Approximate values: calculated results with some random noise added.

Entry for Sc on Zr's site next to a vacancy of O in monoclinic ZrO2 (P21/c): approximate PBE0 (2+/+) thermodynamic transition level above the valence band edge = about 0.3 eV.
Approximate HSE06 hybrid DFT predicts the (+/2−) thermodynamic transition level above the valence band edge for C on O's site next to Si on Hf's site in HfZrO4 (Pc, an ordered alloy) to be 3.6 eV.
[approximate PBE0] The (3+/2+) thermodynamic transition level above the valence band edge for a complex of a carbon-on-oxygen substitution and a magnesium-on-gallium substitution in beta-gallium sesquioxide (remark: the host may rearrange around C_O–Mg_Ga(+3)) is 3.00 eV.
The table lists the approximate r2SCAN meta-GGA (+/0) thermodynamic transition level above the valence band edge for a complex of a carbon-on-nitrogen substitution and a phosphorus-on-silicon substitution in sinoite (disilicon dinitride oxide) as about 1.02 eV.
With exchange and correlation described by approximate PBE0, the (−/2−) thermodynamic transition level above the valence band edge for a missing germanium atom in rutile germanium(IV) oxide (remark: the host may rearrange around v_Ge(-1); v_Ge can rearrange into a lower defect) is 1.52 eV.
The table lists the approximate r2SCAN meta-GGA (4+/0) thermodynamic transition level above the valence band edge for a complex of a carbon-on-aluminum substitution and a nitrogen-on-oxygen substitution in α-aluminum(III) oxide (R3̄c) (remark: C_Al–N_O(+4) has rearranged away from the named sites) as about 0.67 eV.
According to approximate PBE0, the (0/2−) thermodynamic transition level above the valence band edge for a complex of a gallium-on-magnesium substitution and a sodium-on-magnesium substitution in magnesium monoxide equals 6.64 eV.
Property: (2+/+) thermodynamic transition level above the valence band edge; system: a complex of a tungsten-on-indium substitution and a missing indium atom in indium gallium zinc oxide (P2/m, an ordered alloy); approximate r2SCAN meta-GGA value: about -0.1 eV.
Going by approximate r2SCAN meta-GGA, the (0/−) thermodynamic transition level above the valence band edge for a complex of a hafnium-on-gallium substitution and a lithium-on-gallium substitution in monoclinic gallium sesquioxide should be about -0.28 eV.
The approximate r2SCAN meta-GGA result for the (2+/+) thermodynamic transition level above the valence band edge of a complex of an arsenic-on-silicon substitution and a carbon self-interstitial in 4H-carborundum (P6₃mc) is about 0.9 eV.
Approximate HSE06 hybrid DFT (2+/+) thermodynamic transition level above the valence band edge for a complex of a molybdenum-on-indium substitution and a fluorine interstitial in bixbyite diindium trioxide (Ia3̄) (remark: Mo_In–F_i(+2) is lower with its parts further apart): 1.92 eV.
For a system consisting of a complex of a nitrogen-on-oxygen substitution and a missing oxygen atom in indium gallium zinc oxide (P2/m, an ordered alloy) (remark: the host may rearrange around N_O–v_O(+7); N_O–v_O(+7) may not be converged; N_O–v_O(+6) may not be converged), the approximate r2SCAN meta-GGA (7+/6+) thermodynamic transition level above the valence band edge is -1.0 eV.
With the approximate HSE06 hybrid DFT functional, the (2+/+) thermodynamic transition level above the valence band edge for Sc on Zr's site next to Ta on Zr's site in monoclinic ZrO2 (P21/c) works out to 0.41 eV.
The short answer is that the approximate HSE06 hybrid DFT (3+/+) thermodynamic transition level above the valence band edge for a complex of a nitrogen-on-oxygen substitution and a titanium-on-hafnium substitution in ordered Hf₀.₅Zr₀.₅O₂ (Pc, an ordered alloy) is 1.82 eV.
The approximate PBE0 value of the (+/0) thermodynamic transition level above the valence band edge for a complex of an aluminum-on-gallium substitution and an oxygen self-interstitial in β-gallium sesquioxide is about 2.2 eV.
If you need the (2+/+) thermodynamic transition level above the valence band edge for a complex of an oxygen-on-carbon substitution and a sulfur-on-carbon substitution in 4H-carborundum (P6₃mc), approximate r2SCAN meta-GGA gives 1.85 eV.
The short answer is that the approximate r2SCAN meta-GGA (−/2−) thermodynamic transition level above the valence band edge for Al on Si's site next to Y on Zr's site in ZrSiO4 (I41/amd) is about 0.29 eV.
What does approximate r2SCAN meta-GGA give for the (2+/+) thermodynamic transition level above the valence band edge of a complex of a nitrogen-on-oxygen substitution and a nitrogen-on-oxygen substitution in m-zirconium(IV) oxide? about 1.9 eV.
